Output of a DFT surrogate for materials that may not exist (not simulated directly).

Crystal	Space group	Theory	Incompressibility [GPa]
monoclinic MgAl₂SiP₄	P2₁	ML-r2SCAN+rVV10	85
orthorhombic Rb₂AlH₂F₃	Cmmm	ML-DFT-r2SCAN	34.2
tetragonal HfZr₂Ir₉	P4/mmm	ML-DFT-r2SCAN	292
monoclinic Zr₂Ru₂ZnGe₃	P2₁/m	ML-DFT-r2SCAN	160
triclinic Ag₂AsPPbO₇	P1	ML-DFT-r2SCAN	54
tetragonal Zr₂Ta₂Co	I4/mmm	ML-DFT-r2SCAN	143
cubic Th₄Ni₇Cr₆	Im-3m	ML-r2SCAN+rVV10	112
trigonal LaIn₂GaPt	P31m	ML-DFT-r2SCAN	80